Zn(0001)/Mo2N(100) (anti-anatase type) by ML-r2SCAN+rVV10 (remark: this method failed a lab check) → work of separation (WoS) 2.21 J/m²
Pd(111)/CaTiO3(100) (orthorhombic perovskite type) by ML-r2SCAN+rVV10 (remark: this method failed a lab check) → work of separation (WoS) 1.09 J/m²
Re(0001)/TiSi(001) (FeB type) by ML-r2SCAN+rVV10 (remark: this method failed a lab check) → work of separation (WoS) 4.14 J/m²
V(110)/MgF2(100) (rutile type) by ML-r2SCAN+rVV10 (remark: this method failed a lab check) → work of separation (WoS) 0.80 J/m²
Cd(0001)/NiGe(210) (MnP type) by ML-r2SCAN+rVV10 (remark: this method failed a lab check) → work of separation (WoS) 1.46 J/m²
Ag(111)/La2SiO5(−101) (X1 oxyorthosilicate type) by ML-r2SCAN+rVV10 (remark: this method failed a lab check) → work of separation (WoS) 0.70 J/m²
Mg(0001)/RuSi(110) (caesium chloride type) by ML-r2SCAN+rVV10 (remark: this method failed a lab check) → work of separation (WoS) 2.17 J/m²
Cu3Au(111) on TiSi-ended Ti5Si3(10−11) (Mn5Si3 structure) by ML-r2SCAN+rVV10 (remark: this method failed a lab check) → work of separation (WoS) 3.03 J/m²